Surrogate-model predictions

Compound	System	Method	Result
Si	Cr interstitial neighboring Bi on a lattice site (Cr<sub>i</sub>–Bi<sub>Si</sub>)	surrogate HSE06	binding energy (positive if they attract) (Bi_Si(0) + Cr_i(+1) → Bi_Si–Cr_i(+1)) 0.26 eV
MgO	Mn interstitial migration, +3 charge state	surrogate r2SCAN	migration barrier 0.99 eV